Task: estimate the ML-r2SCAN meta-GGA result for CsAlP2O7 in P-1.
Answer: electron density of states mass 0.50 m_e

Task: estimate the ML-r2SCAN meta-GGA result for K3SrTbCd4F16 in I4/mmm.
Answer: electron density of states mass 0.55 m_e

Q: What does ML-r2SCAN+U give for FrV4Fe3Mo2O20 in P1?
A: The electron density of states mass is 6.9 m_e.

Q: What does ML-r2SCAN+rVV10 give for AgAu2AsS4 in I222?
A: The electron density of states mass is 0.67 m_e.

Q: What does ML-r2SCAN+rVV10 give for CsKSnSe3 in C2/m?
A: The electron density of states mass is 0.65 m_e.

Task: estimate the ML-r2SCAN meta-GGA result for SrNb2Sn2O8 in P21/c.
Answer: electron density of states mass 3.5 m_e

Task: estimate the ML-r2SCAN meta-GGA result for LiLa2HO3 in Immm.
Answer: electron density of states mass 0.86 m_e

Task: estimate the ML-r2SCAN+rVV10 result for LiAlGe2P4 in Pc.
Answer: electron density of states mass 1.01 m_e

Q: What does ML-r2SCAN+rVV10 give for C7H7NbO3S in Fdd2?
A: The electron density of states mass is 7.7 m_e.

Q: What does ML-r2SCAN meta-GGA give for GdGa6HO11 in R3?
A: The electron density of states mass is 0.27 m_e.

Task: estimate the ML-r2SCAN+rVV10 result for Ti3H12CuN2Se9S in P-1.
Answer: electron density of states mass 7.2 m_e

Q: What does ML-r2SCAN meta-GGA give for ZnGe(SeO4)3 in R3c?
A: The electron density of states mass is 0.37 m_e.